# Learned estimates of DFT results (not first-principles results)

Sc₆AgZn₅ [Immm, no. 71], (100) surface plane by ML-r2SCAN -> vacuum work function 3.87 eV
NbZn₃ on SiGe(001) by ML-r²SCAN with HSE06 band edges (remark: this method failed a lab check) -> n-type Schottky barrier 0.59 eV
Zr₃ICl₇ [P3m1, no. 156] by ML-r²SCAN+rVV10 -> hole mass 4.5 m_e
YIn₈Co₁₂NiSn₁₈ [P3m1, no. 156], (01-12) surface plane by ML-r2SCAN -> E_surf 0.94 J/m²
V₄Ru₃Rh [P4/mmm, no. 123], (001) surface plane by ML-r2SCAN -> DFT-r2SCAN adsorption energy of atomic hydrogen -0.72 eV
Co2(OH)3Cl [C2/m] by ML-HSE06 -> predicted VBM–CBM gap 4.31 eV
SrLi₃AgP₂ [R-3m, no. 166] by ML-r2SCAN -> average linear thermal expansion coefficient at room temperature 21.3 ppm/K
rhombohedral LaCuO₃(01-12)/hexagonal ZnTe(10-10) [4H polytype] interface by ML-r²SCAN+rVV10 with HSE06 band edges (remark: this method failed a lab check) -> n-type Schottky barrier 1.74 eV
non-crystalline In-W-Ge-O (cation ratio In:W:Ge = 79:12:9) by ML-r2SCAN (remark: a learned potential made the glass) -> dielectric constant κ (static) 16.2
CsCl2 [P42/mnm] by ML-r²SCAN+rVV10 -> hole mass 4.4 m_e
PtPaSe [P4/nmm] by ML-r²SCAN+rVV10 -> shear modulus 41.9 GPa
NaPaSeO₅ [C2/c, no. 15] by ML-HSE06 -> predicted VBM–CBM gap 4.41 eV